Task: estimate the ML-r2SCAN+rVV10 result for ReLi2Cl6 (space group #148).
Answer: conduction-band effective mass parallel to the ab plane 5 mₑ

Q: What does ML-r2SCAN give for NaCu2Sb2 (space group P42/mmc)?
A: The Poisson ratio is 0.38.

Task: estimate the ML-r2SCAN+rVV10 result for TlSnF2Cl (space group P4/mmm).
Answer: cohesive energy E_c including the spin-orbit interaction 3.5 eV atom⁻¹

Task: estimate the ML-r2SCAN+rVV10 result for ScAg4Y3S8 (space group #166).
Answer: mean sound velocity v_m 2.1 km/s